Estimates from a network trained on simulations for materials that may not exist

Task: estimate the ML-DFT (r2SCAN) result for amorphous SiO2/HfO2 with an oxide layer of 75% Sm and 25% P (remark: a learned potential made the glass; this method failed a lab check; the HfO2 is largely crystalline).
Answer: threshold voltage shift -0.427 V

Task: estimate the ML-DFT (r2SCAN) result for Li$_2$AlC$_3$(0001) [P$\bar{3}$m1, #164].
Answer: E$_{surf}$ 0.36 J/m2

Task: estimate the ML-r2SCAN+rVV10 result for In$_2$GeS$_4$(101) [C2/m, #12] (from the bulk band edges).
Answer: ionization potential 5.14 eV

Task: estimate the ML-DFT (r2SCAN) result for amorphous In56Zn29Ga8S7 oxide (remark: a learned potential made the glass).
Answer: total dielectric constant (electronic + ionic) 14.4

Q: What does ML-hybrid DFT (HSE06) give for AgBS$_2$ [R3c, #161]?
A: The high-frequency dielectric constant is 4.66.

Q: What does ML-DFT (r2SCAN) give for a neutral Ti vacancy in TiIrAl2 [I4/mmm] (Ti-rich)?
A: The ΔE$_f$ is 0.87 eV.

Q: What does ML-DFT (r2SCAN) give for the LaPt$_5$/InGaP$_2$(110) interface?
A: The interface energy is 0.16 J/m2.

Task: estimate the ML-r2SCAN+rVV10 with HSE06 band edges result for a Sb-on-Te substitution in CdTe [P6$_3$mc, #186] (remark: further charges may be stable).
Answer: E(0/+) - E$_{VBM}$ 0.07 eV

Task: estimate the ML-r2SCAN+rVV10 with HSE06 band edges result for Cu$_3$Au(111) in contact with β-gallia-type Ga$_2$O$_3$(100).
Answer: n-type Schottky barrier height 0.70 eV

Q: What does ML-r2SCAN+rVV10 give for GaSe monolayer on an Ag(110) electrode?
A: The unrelaxed interfacial cleavage energy is 0.53 J/m2.

Task: estimate the ML-DFT (r2SCAN) result for CuRe$_2$ [P6$_3$/mmc, #194].
Answer: predicted band gap E$_g$ 0.00 eV

Task: estimate the ML model of a dielectric-dependent hybrid + SOC result for CaTi0.5Ge0.5O3/CaTiO3 on BiAl0.75Sc0.25O3(001) (remark: this method failed a lab check).
Answer: valence-band offset (CaTi$_{0.5}$Ge$_{0.5}$O$_3$ minus CaTiO$_3$) -0.32 eV

Task: estimate the ML-r2SCAN+D3 result for amorphous Ge16Ga7Te77 (remark: a learned potential made the glass).
Answer: form. energy 0.02 eV/atom

Task: estimate the ML-r2SCAN+rVV10 result for BL NbTe$_2$Br$_2$ (remark: this method failed a lab check).
Answer: energy per unit area required to separate the layers 0.239 J/m2

Q: What does an ML model of the study of adsorption in HSE06 (starting from r2SCAN's structures) give for the (001) surface of InPtO [P4/nmm]?
A: The adsorption energy E$_{ads}$ of H$_2$O calculated with the HSE06 hybrid functional is -0.52 eV.

Q: What does ML-r2SCAN with hybrid band edges give for the a-Zr$_{0.9}$Fe$_{0.1}$O$_{1.19}$N$_{0.51}$–GaN interface (remark: a learned potential made the glass; this method failed a lab check)?
A: The conduction band discontinuity (Zr$_{0.9}$Fe$_{0.1}$O$_{1.19}$N$_{0.51}$ minus GaN) is 0.63 eV.